Learned estimates of DFT results for real and hypothetical materials (not calculations)

interface between crystalline HfWC2 and HfO2, with 4.5 interfacial O atoms per nm²
functional: ML-r²SCAN
remark: a learned potential made the glass
unrelaxed W_ad: 3.34 J/m^2

interface between Ca3Zn and HfO2
functional: ML-r²SCAN
remark: a learned potential made the glass
unrelaxed W_ad: 2.82 J/m^2

crystalline W3Mo on amorphous ZrO2 with 7 O/nm² between them
functional: ML-r²SCAN
remark: a learned potential made the glass
unrelaxed W_ad: 2.96 J/m^2

interface between Ir3Sr and HfO2
functional: ML-r²SCAN
remark: a learned potential made the glass
unrelaxed W_ad: 2.33 J/m^2

crystalline Ir3Hf on amorphous HfO2 with 2 O/nm² between them
functional: ML-r²SCAN
remark: a learned potential made the glass
unrelaxed W_ad: 3.58 J/m^2

interface between Be3Co and HfSiO4
functional: ML-r²SCAN
remark: a learned potential made the glass
unrelaxed W_ad: 2.28 J/m^2

interface between RhTi and Al2O3
functional: ML-r²SCAN
remark: a learned potential made the glass
unrelaxed W_ad: 2.61 J/m^2

interface between largely disordered Be3Au and ZrO2
functional: ML-r²SCAN
remark: a learned potential made the glass
unrelaxed W_ad: 3.31 J/m^2